Crystal & Functional & E$_{v}$(film) - E$_{v}$(substrate) [eV] \\
\hline
orthorhombic InGaN$_{2}$(100) [wurtzite (11-20)]/orthorhombic ScAlN$_{2}$(010) [wurtzite (10-10)] heterojunction & ML-r2SCAN+rVV10 with HSE06 band edges & 0.57 \\
Amm2 KNbO3(010) on I-42d ZnSnAs2(110) & ML-r2SCAN+rVV10 with HSE06 band edges & -3.51 \\